A fitted model's guesses for possibly hypothetical materials:

Formula; Space group; Case; Theory; Remark; Result
OsCo2Ru; Cmcm; neutral Co monovacancy, Co-rich conditions; ML-r2SCAN meta-GGA; -; energy of formation 1.89 eV
CdAs2 (100)/Si (100) interface; -; -; ML-r2SCAN+rVV10; this method failed a lab check; W_sep 1.44 J/m2
Sc3Zn2Au4O13; C2/m; -; ML-r2SCAN meta-GGA; without LO-TO splitting; highest-frequency Γ mode without LO–TO splitting 684 cm-1
a-Si32Sb23Se45 (at.%); -; -; ML-r2SCAN+D3; a learned potential made the glass; energy of formation (E_form) -0.17 eV per atom